Estimates, from a fitted model

ML-estimated lattice thermal conductivity κ_L [W m⁻¹ K⁻¹]:
Sb6PtW: 1.8
cerium cobalt nickel antimonide (Ce0.91CoNi3Sb11.97): 2.1
intermetallic HfAl6Fe6: 7.0
intermetallic YbSr2Bi2: 1.5
LiCoP: 7.2
Ag2Rh0.52Ge0.48Se3: 0.48
barium magnesium antimonide (BaMg3Sb8): 1.3
NiAg2GeTe4: 0.9
lanthanum ruthenium phosphide (La2Ru12P7): 5.3
rubidium gallium copper sulfide (RbGaCu4S6): 2.3
ruthenium platinum antimonide (RuPtSb6) (Im-3): 2.2
manganese zinc silver telluride (MnZnAg2Te4): 1.1
CsZnAs: 2.0
intermetallic EuMg2Sc2: 4.1
iron chromium selenide (Fe0.995Cr0.005Se): 4.0
Sr5Al2Si6: 2.5
MgY(CrSb)2: 3.7
MgTe0.45S0.55: 6.6
intermetallic AlRu2Pd: 10
Ba2PSbSe5: 0.48
MgW(NiSb)2: 2.6
europium calcium ruthenium telluride (Eu0.864Ca0.096Ru4Te11.94): 2.2
cesium ytterbium copper selenide (CsYb2CuSe4): 1.2
intermetallic ScIn5Ni: 2.6